Fr7GeH14F25 (Imma); ML-DFT-r2SCAN; average electron effective mass 0.58 m_e
C21H14Se2Te (P21); ML-r2SCAN+rVV10; average electron effective mass 4.5 m_e
Zn3Ti2O7 (Cmc21); ML-r2SCAN+U; average electron effective mass 2.64 m_e
TaSr5N4F2 (P1); ML-DFT-r2SCAN; average electron effective mass 0.79 m_e
Sr2La2SN2O (Pca21); ML-DFT-r2SCAN; average electron effective mass 0.61 m_e
B13H24OP2 (P21); ML-r2SCAN+rVV10; average electron effective mass 7.2 m_e
Cu12V2Tl6SrO16 (Cm); ML-DFT-r2SCAN; average electron effective mass 1.39 m_e
Ba2Cu3ZnF14 (C2/c); ML-DFT-r2SCAN; average electron effective mass 17.5 m_e
Sc2YCs3Se6 (C2/m); ML-r2SCAN+rVV10; average electron effective mass 0.61 m_e
C14H6SbBrN2O4 (P-1); ML-r2SCAN+rVV10; average electron effective mass 5.6 m_e
Ga2MgGeO6 (Imma); ML-DFT-r2SCAN; average electron effective mass 0.30 m_e
ThLa2Se5 (Pnma); ML-r2SCAN+rVV10; average electron effective mass 0.76 m_e
Nb2Sr4Se9 (C2/c); ML-DFT-r2SCAN; average electron effective mass 1.90 m_e
C22H26N4O2S2 (P-1); ML-r2SCAN+rVV10; average electron effective mass 5.2 m_e
BiY2Cs3Se6 (C2/m); ML-r2SCAN+rVV10; average electron effective mass 0.67 m_e
Be8SiC5 (I-4m2); ML-DFT-r2SCAN; average electron effective mass 0.36 m_e
SmO2 (P-1); ML-DFT-r2SCAN; average electron effective mass 1.43 m_e
Na3Rh2CrO6 (C2/m); ML-r2SCAN+U; average electron effective mass 2.25 m_e
HfMnNa2S4 (P2/m); ML-DFT-r2SCAN; average electron effective mass 0.61 m_e
Cu3Tl4Sc3Cl20 (P1); ML-r2SCAN+rVV10; average electron effective mass 13.5 m_e
Sc2CaTeO7 (P21/c); ML-DFT-r2SCAN; average electron effective mass 1.13 m_e
C14H15ClO (P-1); ML-r2SCAN+rVV10; average electron effective mass 6.4 m_e
Sc3SbO6 (Cmc21); ML-DFT-r2SCAN; average electron effective mass 1.73 m_e
RbNaScInS4 (P4mm); ML-DFT-r2SCAN; average electron effective mass 0.50 m_e